Estimated by a model fitted to DFT

| Compound | Functional | Remark | Result |
|---|---|---|---|
| rhombohedral Al₂O₃(112̄3) covered by Sr₄P₂O(001) | ML-r²SCAN+rVV10 | - | interface separation energy 2 J/m2 |
| CoSi(100) covered by HfSiS(001) | ML-r²SCAN+rVV10 | - | interface separation energy 0.8 J/m2 |
| Fd-3m YNi2(110) on P-3m1 Ti2O(0001) | ML-r²SCAN+rVV10 | - | interface separation energy 4.4 J/m2 |
| TbMg(100) covered by MoP(101̄1) | ML-r²SCAN+rVV10 | - | interface separation energy 3.3 J/m2 |
| R-3m GaGeTe(0001) on P4/nmm AgLaOS(001) | ML-r²SCAN+rVV10 | - | interface separation energy 0.6 J/m2 |
| ZrC(100) covered by Mo(100) | ML-r²SCAN+rVV10 | - | interface separation energy 3.3 J/m2 |
| CoAl(110) covered by TiRu(100) | ML-r²SCAN+rVV10 | - | interface separation energy 4.1 J/m2 |
| TiSi(210) covered by PdTe₂(0001) | ML-r²SCAN+rVV10 | - | interface separation energy 1.3 J/m2 |
| TbTe(100) covered by TiSi(210) | ML-r²SCAN+rVV10 | - | interface separation energy 1.2 J/m2 |
| ZrAl₃(001) covered by FePt(100) | ML-r²SCAN+rVV10 | - | interface separation energy 4.2 J/m2 |
| P63/mmc Cr2AlC(0001) on P63/mmc K3P(10-10) | ML-r²SCAN+rVV10 | this method failed a lab check: work of separation | interface separation energy 0.8 J/m2 |
| Sr₃Ti₂O₇(001) covered by Ta(110) | ML-r²SCAN+rVV10 | this method failed a lab check: work of separation | interface separation energy 1.9 J/m2 |
| SrSnO₃(001) covered by K₂HgO₂(001) | ML-r²SCAN+rVV10 | - | interface separation energy 0.4 J/m2 |
| TiS₃(101) covered by SrIn₂P₂(0001) | ML-r²SCAN+rVV10 | - | interface separation energy 1.1 J/m2 |
| Sb(0001)/rhombohedral perovskite-structured LaAlO₃(112̄0) | ML-r²SCAN+rVV10 | this method failed a lab check: a work of adhesion's change between two substrates | work of interfacial separation per unit area 0.4 J/m2 |
| Fm-3m HgPo(100) on I-42d CuInTe2(001) | ML-r²SCAN+rVV10 | this method failed a lab check: work of separation | interface separation energy 0.8 J/m2 |
| Ni(001) on Co-ended CoSi(111) (FeSi structure) | ML-r²SCAN+rVV10 | this method has passed no lab check, and failed one on pairs that react | work of interfacial separation per unit area 4 J/m2 |
| Ag₂O(110) covered by AlP(110) | ML-r²SCAN+rVV10 | - | interface separation energy 2.8 J/m2 |
| SiC(100) [F4̄3m] covered by cubic GeTe(100) | ML-r²SCAN+rVV10 | - | interface separation energy 4 J/m2 |
| Au(001) on ZnGa2O4(001) (spinel structure) | ML-r²SCAN+rVV10 | this method failed a lab check: a work of adhesion's change between two substrates | work of interfacial separation per unit area 1.1 J/m2 |
| tetragonal YSi₂(101) covered by FeCo(110) | ML-r²SCAN+rVV10 | - | interface separation energy 3.6 J/m2 |
| BaPdS₂(010) covered by ε-GaSe(0001) | ML-r²SCAN+rVV10 | - | interface separation energy 0.3 J/m2 |
| GdVO₄(100) covered by Y₂C(0001) | ML-r²SCAN+rVV10 | this method failed a lab check: work of separation | interface separation energy 2.4 J/m2 |
| P2/c InTaO4(110) on Fd-3m La2Hf2O7(110) | ML-r²SCAN+rVV10 | - | interface separation energy 1.6 J/m2 |